Output of a DFT surrogate:

WCaBO₅ (space group C2/c, No. 15); ML-r2SCAN+U shifted to the HSE06 gap; birefringence at long wavelengths: 0.239